1. intermetallic Hf2MgZr2Ta2 (103) (I4/mmm): ML-r2SCAN work function 3.8 eV
2. Li2Y2FeS5 (lithium yttrium iron sulfide) (P3m1): ML-r2SCAN heat of formation -1.7 eV per atom
3. hexagonal Zr5Al3C(10-10)/trigonal AlAsO4(01-12) stack: ML-r2SCAN+rVV10 (remark: this method failed a lab check) interfacial work of separation 2.7 J/m²
4. Sc2Si2O7 (Fd-3m), interstitial H, in the growth that favours it most: ML-r2SCAN with HSE06 band edges (remark: further charges may be stable) formation energy with the Fermi level at midgap 1.8 eV
5. CaCuNiTe3 (calcium copper nickel telluride) (P1), (-212) facet: ML-r2SCAN+rVV10 work function 4.9 eV
6. NiAl(110)/MgWO4(−111) (wolframite structure) interface: ML-r2SCAN+rVV10 (remark: this method failed a lab check) interfacial work of separation 0.8 J/m²
7. silver indium selenide (AgInSe2) (I-42d), neutral Se vacancy (V_{Se}), Se-rich limit: ML-r2SCAN defect formation energy 2.1 eV
8. LaNi3CuAl (P-6m2): ML-r2SCAN heat of formation -0.4 eV per atom
9. intermetallic Ho2V3Pt4 (101) (Pnma): ML-r2SCAN work function 3.5 eV
10. PoTeSe (Cmc2_1), N incorporated on the Se sublattice (N_{Se}), optimal growth conditions for forming the defect: ML-r2SCAN+rVV10 with HSE06 band edges (remark: further charges may be stable) formation energy with the Fermi level at midgap 3.4 eV
11. LaZnAsO (R-3m): ML-r2SCAN heat of formation -2.0 eV per atom
12. La5Si4 (Cmce), (100) surface: ML-r2SCAN work function 3.7 eV
13. In3Al5O12 (indium aluminum oxide) (Ia-3d), Al_In–In_Al double antisite, charge: 0: ML-r2SCAN site-exchange energy for two neighboring atoms 2.1 eV
14. Ni(111)/NiGe(111) (MnP structure) interface: ML-r2SCAN+rVV10 (remark: this method failed a lab check) interfacial work of separation 3.3 J/m²
15. Hf–Zr–O–N glass (30.4 at.% Hf, 8.1 at.% Zr, 30.8 at.% O and 30.8 at.% N): ML-r2SCAN with HSE06's shift (remark: a learned potential made the glass; this method failed a lab check) predicted optical gap E_opt from Tauc extrapolation 3.1 eV
16. CoAl(110)/AlF3(11−20) (rhombohedral trifluoride structure) interface: ML-r2SCAN+rVV10 (remark: this method failed a lab check) interfacial work of separation 0.3 J/m²
17. intermetallic Sc2RhIr (P4/mmm): ML-r2SCAN rigidity modulus 71 GPa
18. β-Al1.25In0.25Ga0.5O3/β-Al1.5In0.5O3 heterojunction (substrate: β-Al0.25In0.25Ga1.5O3(010)): an ML model of a dielectric-dependent hybrid + SOC (remark: this method failed a lab check) barrier height for electrons going from β-Al1.25In0.25Ga0.5O3 to β-Al1.5In0.5O3 0.1 eV
19. Ba3InSe4Br (I4/mcm), Mg on In's site: ML-r2SCAN+rVV10 with HSE06 band edges (remark: further charges may be stable) E(0/-1) - E_VBM 0.6 eV
20. Nb3CS3 (P2_1/m): ML-r2SCAN heat of formation -1.1 eV per atom
21. cubic SrF2(110)/rhombohedral KLaO2(10-14) stack: ML-r2SCAN+rVV10 with HSE06 band edges barrier height for holes going from SrF2 to KLaO2 -3.7 eV
22. GeAsSe glass (atomic ratio Ge:As:Se = 36:35:29): ML-r2SCAN with HSE06's shift (remark: a learned potential made the glass; this method failed a lab check) predicted optical gap E_opt from Tauc extrapolation 0.7 eV
23. Y2Fe12Co5 (R-3m), Co and Fe on each other's sites, charge: 0: ML-r2SCAN site-exchange energy for two neighboring atoms -0.1 eV
24. intermetallic Sr3AgMg (Cmcm): ML-r2SCAN bulk modulus K 19 GPa